Learned estimates of DFT results for real and hypothetical materials (not simulated directly):

Crystal  Symmetry  Case  Functional  Result
Ir3Ru2Co  No. 31  (1 2 0) slab  ML-DFT-r2SCAN  electron work function 5.08 eV
AlInAs2 (100) (P-4m2) [zincblende (110)] deposited on InI (001) (Cmcm)  -  -  ML-r2SCAN+rVV10 with HSE06 band edges  valence band offset ΔEv (positive if lower in InI) 0.14 eV
NbSbAs3SN3O3  No. 161  -  ML-r2SCAN, averaged at 300 K, over all directions  average hole effective mass 1.73 m₀
Zn8Cu4Y  No. 139  (0 0 1) slab  ML-DFT-r2SCAN  electron work function 3.96 eV